Estimated by a model fitted to DFT

surrogate r²SCAN+rVV10 predicts that Ta (110) (Im-3m) on top of HfSe2 (0001) (P-3m1) (remark: this method failed a lab check: work of separation) has a work of separation W_sep of 1.52 J/m².
surrogate r²SCAN+rVV10 predicts that PrAlO3 (10-14) (R-3c) on top of Si (110) (Fd-3m) has a work of separation W_sep of 1.67 J/m².
surrogate r²SCAN+rVV10 gives Ga2Te5 (100) (I4/m) on top of ZnSe (111)B (F-43m) a work of separation W_sep of 0.53 J/m².
surrogate r²SCAN+rVV10 gives LuS (100) (Fm-3m) on top of GeAsSe (001) (Pnna) (remark: this method failed a lab check: work of separation) a work of separation W_sep of 0.85 J/m².
surrogate r²SCAN+rVV10 gives Hf2N2S (01-11) (P-3m1) on top of Ba2HfS4 (001) (I4/mmm) a work of separation W_sep of 0.56 J/m².
surrogate r²SCAN+rVV10 gives NbAs (001) (I41md) on top of IrO2 (110) (P42/mnm) a work of separation W_sep of 4.26 J/m².
surrogate r²SCAN+rVV10 predicts that ZrB12 (110) (Fm-3m) on top of LiO (11-20) (P63/mmc) (remark: this method failed a lab check: work of separation) has a work of separation W_sep of 4.29 J/m².
surrogate r²SCAN+rVV10 predicts that Al (111) on Ti-terminated Ti2GaC (0001) (211 MAX structure) (remark: this method has passed no lab check, and failed one on pairs that react) has a work of separation W_sep of 3.74 J/m².
surrogate r²SCAN+rVV10 gives NiSi (011) (Pnma) on top of NbP (001) (I41md) a work of separation W_sep of 4.03 J/m².
surrogate r²SCAN+rVV10 predicts that Ta2AlC (0001) (P63/mmc) on top of CaGe2O5 (010) (P-1) (remark: this method failed a lab check: work of separation) has a work of separation W_sep of 2.3 J/m².
surrogate r²SCAN+rVV10 gives Ir(001) on WO3(010) (monoclinic tungsten trioxide structure) (remark: this method failed a lab check: a work of adhesion's change between two substrates) a work of separation W_sep of 0.78 J/m².
surrogate r²SCAN+rVV10 predicts that Ba(110) on Ni2B(101) (CuAl2 structure) (remark: this method has passed no lab check, and failed one on pairs that react) has a work of separation W_sep of 2.48 J/m².